- Rb2Al(H2P2O7)2·2H2O [P-1], neutral Vac_P, P-rich growth conditions: ML-r2SCAN meta-GGA formation energy 9.02 eV
- Mg6Sn2N [Fm-3m], neutral Vac_N, N-rich growth conditions: ML-r2SCAN meta-GGA formation energy 2.88 eV